Machine-learning estimates, not calculations

estimated r2SCAN+rVV10 run on hexagonal ScAl3C3(0001) deposited on spinel ZnCr2O4(111) finished: interface separation energy = 2.2 J/m^2